Estimates, from a fitted model

# ML-estimated average volume per atom [Å³]
Sc₀.₀₅Eu₀.₉₅VO₄ is 13.8
Ga₆Cu₄Rb is 17.3
Pt₂AlMn₃ is 14.6
Rb7NiSn3Br21 is 33
TmRb₃Cs₂Te₄ is 46
SrP₂H₂O₅ is 13.0
Ba₃Sb₃BrO₁₀ is 16.8
B₃H₉C₂O₄Cl₂ is 11.2
SrH6AlC5N3O is 11.9
Ru₂TlBa₃O₉ is 14.7
La6AsPb2ClO15 is 16.6
Ce₂Si₆Pd is 18.7
Pb₂RbCl₅ is 29
Ho3Er3Ge2Ni is 24
triclinic CdH₇C₆NCl₂O [P1̄, triclinic] is 12.3
AgGa₂In₂YbS₈ is 23
BaGe3Al2N4O4 is 14.2
CuBiMo2O8 is 13.1
PrK₃Sb₂ is 38
GdNa₃C₃S₉ is 22
HoH₂SeBrO₅ is 14.1
MnErBrO₃ is 16.0
Nd₃Si₂Se₈I is 26
KCeH2Se2O9 is 14.2
Ru₄Cu₃BaS₁₂ is 17.2
Ca2SnSe3F2 is 21
CaMg0.8Zn0.2Ge2O6 is 11.9
Rb₆Li₁₈Tl₃Te₂Mo₄ is 28
Br₂C₄H₁₈O₉P₂ is 10.0
NaV5H18N2O19 is 9.6
cubic FeNaH₃Te₃O₆ [P2₁3, cubic] is 14.1
CaFe₂S₆Ir is 19.6